formula  functional  remark  valence-band offset (first layer minus the second layer) [eV]
Al0.0625Ga0.9375As/Si0.71875Ge0.28125 on Si(001)  ML-HSE06 + spin-orbit coupling  this method failed a lab check  0.2
Cd0.4375Zn0.5625Se/Zn0.4375Cd0.1875Mg0.375Se0.5625Te0.4375 heterostructure (substrate: InP(001))  ML-HSE06 + spin-orbit coupling  this method failed a lab check  -0.4
germanium/Ge0.0625Si0.9375 heterostructure (substrate: Si0.8125Ge0.1875(001))  ML-HSE06 + spin-orbit coupling  this method failed a lab check  0.9
aluminum antimonide/indium phosphide heterostructure (substrate: InAs(001))  ML-HSE06 + spin-orbit coupling  this method failed a lab check  0.5
InP0.375As0.625/In0.625Al0.375As0.4375P0.5625 heterostructure (substrate: InP(001))  ML-HSE06 + spin-orbit coupling  this method failed a lab check  0.3
magnesium telluride/Cd0.6875Zn0.3125Se heterostructure (substrate: InAs0.4375P0.5625(001))  ML-HSE06 + spin-orbit coupling  this method failed a lab check  0.4
GaSb0.6875As0.3125/indium phosphide heterostructure (substrate: In0.232Ga0.768As(001))  ML-HSE06 + spin-orbit coupling  this method failed a lab check  1.1
In0.3125Al0.3125Ga0.375As0.75Sb0.25/GaSb on GaAs0.1875Sb0.8125(001)  ML-HSE06 + spin-orbit coupling  this method failed a lab check  -0.5
GaAs0.9375P0.0625/In0.5Al0.5As0.375P0.625 on GaAs(001)  ML-HSE06 + spin-orbit coupling  this method failed a lab check  0.5
AlP0.0625As0.9375/Zn0.4375Hg0.5625Se heterostructure (substrate: InP(001))  ML-HSE06 + spin-orbit coupling  this method failed a lab check  0.1
Zn0.6875Hg0.3125Te/gallium antimonide heterostructure (substrate: GaSb(001))  ML-HSE06 + spin-orbit coupling  this method failed a lab check  -0.4
AlAs/Al0.9375Ga0.0625As0.8125P0.1875 on GaP(110)  ML-HSE06 + spin-orbit coupling  this method failed a lab check  0.1
Ga0.0625Al0.9375Sb/In0.375Al0.625As0.1875Sb0.8125 heterostructure (substrate: GaSb(110))  ML-HSE06 + spin-orbit coupling  this method failed a lab check  -0.1
gallium arsenide/Hg0.125Zn0.125Mg0.75S0.6875Se0.3125 heterostructure (substrate: GaAs(001))  ML-HSE06 + spin-orbit coupling  this method failed a lab check  1.7
Ga0.4375In0.5625As/In0.875Al0.0625Ga0.0625As heterostructure (substrate: GaAs(110))  ML-HSE06 + spin-orbit coupling  this method failed a lab check  -0.1
In0.625Al0.375As0.75Sb0.25/Hg0.125Cd0.875S0.0625Se0.875Te0.0625 on GaSb(001)  ML-HSE06 + spin-orbit coupling  this method failed a lab check  0.7
Ga0.6875In0.3125As/InSb0.25As0.75 heterostructure (substrate: GaSb(001))  ML-HSE06 + spin-orbit coupling  this method failed a lab check  0.0
In0.3125Al0.6875As0.9375Sb0.0625/In0.3125Al0.6875As0.4375P0.5625 heterostructure (substrate: GaAs(001))  ML-HSE06 + spin-orbit coupling  this method failed a lab check  0.5
Mg0.3125Zn0.6875O/Al0.6875Ga0.3125N on AlN(0001)  ML-HSE06 + spin-orbit coupling  this method failed a lab check  0.4
In0.125Ga0.875As0.125Sb0.875/aluminum arsenide heterostructure (substrate: InP(001))  ML-HSE06 + spin-orbit coupling  this method failed a lab check  1.3
GaAs/In0.75Ga0.25As on GaSb(001)  ML-HSE06 + spin-orbit coupling  this method failed a lab check  0.2
Ga0.6875In0.3125Sb/In0.1875Al0.25Ga0.5625As0.9375Sb0.0625 heterostructure (substrate: InP(001))  ML-HSE06 + spin-orbit coupling  this method failed a lab check  0.9
germanium/In0.125Al0.75Ga0.125P heterostructure (substrate: CdS(110))  ML-HSE06 + spin-orbit coupling  this method failed a lab check  1.3
Ga0.5625In0.4375Sb/Al0.25In0.75Sb heterostructure (substrate: GaSb(001))  ML-HSE06 + spin-orbit coupling  this method failed a lab check  0.0